Estimated by a model fitted to DFT

cubic SrO(100)/rhombohedral NaInSe2(10-14) interface
functional: ML-estimated r²SCAN+rVV10
work of separation W_sep: 0.49 J m-2

tetragonal OsAl2(001)/cubic Gd2Ti2O7(100) interface
functional: ML-estimated r²SCAN+rVV10
work of separation W_sep: 1.69 J m-2

tetragonal Y2BiO2(001)/tetragonal Pd4Se(110) interface
functional: ML-estimated r²SCAN+rVV10
work of separation W_sep: 3.4 J m-2

Pm-3m LiTl(100) on Imm2 Cu2SnTe3(010)
functional: ML-estimated r²SCAN+rVV10
work of separation W_sep: 1.14 J m-2

Cu(111) on SrVO3(110) (cubic perovskite structure)
functional: ML-estimated r²SCAN+rVV10
remark: this method has passed no lab check, and failed one on pairs that react
work of separation W_sep: 1.09 J m-2

tetragonal Ti2N(110)/rhombohedral RbYS2(0001) interface
functional: ML-estimated r²SCAN+rVV10
remark: this method failed a lab check: work of separation
work of separation W_sep: 0.8 J m-2

I4/mmm K2HgO2(001) on I-4 Cu2ZnSnSe4(100)
functional: ML-estimated r²SCAN+rVV10
work of separation W_sep: 0.28 J m-2

monoclinic HfS3(001)/monoclinic GdTaO4(001) interface
functional: ML-estimated r²SCAN+rVV10
work of separation W_sep: 0.31 J m-2